Machine-learning estimates for materials that may not exist.

When orthorhombic SrB$_4$O$_7$ (space group Pmn2$_1$, #31) (at T = 300 K) is calculated with ML-DFT (r2SCAN), the phonon thermal conductivity of the isotopically pure crystal is 13.5 W/m-K.